Estimated by a model fitted to DFT

- I4/mmm Hf3Te2(001) on C2/m TaSb2(10-1): ML-estimated r2SCAN+rVV10 work of separation W_sep 0.4 J/m²
- cubic LiCl(100)/cubic Mg3NF3(100) interface: ML-estimated r2SCAN+rVV10 work of separation W_sep 0.5 J/m²
- Fm-3m DyH2(111) on P63/mmc AuSn(0001): ML-estimated r2SCAN+rVV10 work of separation W_sep 2 J/m²
- hexagonal NdGa2(10-11)/cubic BaF2(111) interface: ML-estimated r2SCAN+rVV10 (remark: this method failed a lab check: work of separation) work of separation W_sep 0.7 J/m²
- cubic BaF2(111)/cubic ZnS(111)B interface: ML-estimated r2SCAN+rVV10 work of separation W_sep 0.5 J/m²
- hexagonal Ta4AlC3(0001)/cubic BaSe(100) interface: ML-estimated r2SCAN+rVV10 (remark: this method failed a lab check: work of separation) work of separation W_sep 1.2 J/m²
- cubic NbC(100)/cubic VN(100) interface: ML-estimated r2SCAN+rVV10 work of separation W_sep 1.6 J/m²
- Pm-3m AuZn(110) on P63/mmc Hf2S(10-12): ML-estimated r2SCAN+rVV10 work of separation W_sep 3 J/m²